Estimates from a network trained on simulations.

With ML-r2SCAN with HSE06 band edges, we obtain for a substitutional indium impurity at the silicon site in ZnSiAsP in Cc, no. 9 (remark: further charges may be stable) a transition level above valence band (0/-1) of 0.02 eV.
Calculations on a substitutional chromium impurity at the aluminum site in Al₂O₃ in R3̄c, no. 167 with ML-r2SCAN with HSE06 band edges (remark: further charges may be stable) yield a transition level above valence band (0/-1) of 6.36 eV.
With ML-DD-RSH-CAM, we obtain for a bismuth vacancy defect in MgSeAsBi in I2₁2₁2₁, no. 24 (remark: further charges may be stable) a transition level above valence band (0/-1) of 0.63 eV.
With ML-HSE06, we obtain for a calcium vacancy defect in cubic inverse perovskite Ca₃SiO (remark: further charges may be stable) a transition level above valence band (0/-1) of 0.00 eV.
With ML-HSE06, we obtain for a substitutional potassium impurity at the barium site in BaSnSiS₄ in P2₁/m, no. 11 (remark: further charges may be stable) a transition level above valence band (0/-1) of 0.38 eV.
With ML-HSE06, we obtain for a substitutional boron impurity at the zinc site in wurtzite-kesterite Cu₂ZnSiS₄ (remark: further charges may be stable) a transition level above valence band (0/-1) of 2.25 eV.
With ML-r2SCAN with HSE06 band edges, we obtain for Si on Se's site in Ga2SiSe in I-42d (remark: further charges may be stable) a transition level above valence band (0/-1) of 0.17 eV.
With ML-r2SCAN with HSE06 band edges, we obtain for Y on Sc's site in ScF3 in Pm-3m (remark: further charges may be stable) a transition level above valence band (0/-1) of 8.50 eV.
Calculations on a substitutional arsenic impurity at the selenium site in BaNa₂SiSe₄ in P3₁21, no. 152 with ML-r2SCAN with HSE06 band edges (remark: further charges may be stable) yield a transition level above valence band (0/-1) of 1.44 eV.
With ML-r2SCAN with HSE06 band edges, we obtain for a substitutional gadolinium impurity at the calcium site in CaGa₂S₄ in Fddd, no. 70 (remark: further charges may be stable; 4f levels left out) a transition level above valence band (0/-1) of 3.53 eV.
Calculations on Fe on Tb's site in CsTbZnSe3 in Cmcm with ML-HSE06 (remark: further charges may be stable; 4f levels left out) yield a transition level above valence band (0/-1) of 0.94 eV.
Calculations on a substitutional arsenic impurity at the sulfur site in Na₃La₂YS₆ in C2/m, no. 12 with ML-HSE06 (remark: further charges may be stable) yield a transition level above valence band (0/-1) of 1.47 eV.